compound; space group; case; method; remark; result
orthorhombic SrCuScSe2S; Cmcm; arsenic at the selenium position, at the defect's most favorable μ limit; ML-r²SCAN with HSE06 band edges; further charges may be stable; formation energy with the Fermi level at midgap 0.97 eV
tetragonal ordered Cd0.5Zn0.5GeP2; I-4; nitrogen at the germanium position, at the defect's most favorable μ limit; ML-r²SCAN with HSE06 band edges; further charges may be stable; formation energy with the Fermi level at midgap 3.04 eV
rhombohedral SrMg4O5; R-3m; fluorine at the oxygen position, at the defect's most favorable μ limit; ML-r²SCAN with HSE06 band edges; further charges may be stable; formation energy with the Fermi level at midgap -0.46 eV
CdAlAsSe; R3m; Ga on Cd's site; an ML model of the study of a defect (r²SCAN+rVV10, against HSE06's band edges); further charges may be stable; defect formation energy (DFE) with E_F at the center of the band gap, under defect-favoring growth conditions 0.09 eV
monoclinic BiAlTeS2; P21/m; silicon at the aluminum position, at the defect's most favorable μ limit; ML-r²SCAN+rVV10 with HSE06 band edges; further charges may be stable; formation energy with the Fermi level at midgap 0.27 eV
Ag2Al2TeS3; C2; Ti on Al's site, in the growth that favours it most; ML-r²SCAN with HSE06 band edges; further charges may be stable; formation energy with the Fermi level at midgap 0.92 eV
C5H10Br2O2; P21/c; H on Br's site, in the growth that favours it most; ML-r²SCAN with HSE06 band edges; further charges may be stable; formation energy with the Fermi level at midgap 1.04 eV
trigonal Bi4As2Se3; P-3m1; zinc at the bismuth position; an ML model of the study of a defect (r²SCAN+rVV10, against HSE06's band edges); further charges may be stable; defect formation energy (DFE) with E_F at the center of the band gap, under defect-favoring growth conditions 0.95 eV